Approximate values from a learned model for possibly hypothetical materials (not calculations):

We ran ML-r²SCAN shifted to the HSE06 gap on BaLa2DyNbO8 (P-1) and found that its refractive index at 589 nm is 2.1.
When Tl2MnNpO6 (R3) is calculated with ML-r²SCAN shifted to the HSE06 gap, the refractive index at 589 nm is 2.9.
When Nd3WO6(BiO3) (P63) is calculated with ML-r²SCAN shifted to the HSE06 gap, the refractive index at 589 nm is 2.2.
We ran ML-r²SCAN shifted to the HSE06 gap on BaBi2Si3O10 (P21/m) and found that its refractive index at 589 nm is 1.9.